Estimates, from a fitted model

# ML-estimated static relative permittivity; ML-estimated hardness [GPa]; ML-estimated formation enthalpy [eV/atom]; ML-estimated band-gap energy [eV]
O6SeSnSr is 9.3, 4.40, -1.9, 4.04
LaCrTe2O is 20.1, 3.52, -1.8, 0.38
KEuSi2O6 is 8.3, 8.3, -3.2, 3.22
LiCuC2N2 is 4.61, 1.98, 0.02, 3.46
BeFeSiO4(OH) (space group P21/c, monoclinic) is 9.5, 8.9, -2.3, 2.83
NaH7C2Se2O4 is 5.7, 0.94, -0.79, 3.64
Ba2YbCe0.0126Gd0.0054NbO6.04 is 34.2, 8.4, -3.5, 3.89
DyTiAsO6 is 17.1, 7.8, -2.8, 3.48